Surrogate-model predictions

sulvanite-type Cu₃VSe₄(100) covered by NaCl-type KH(100); ML-estimated r²SCAN+rVV10; W_sep: 0.9 J m-2
Pbam Y4C5(100) on Pnma CaH2(001); ML-estimated r²SCAN+rVV10 (remark: this method failed a lab check: work of separation); W_sep: 1.4 J m-2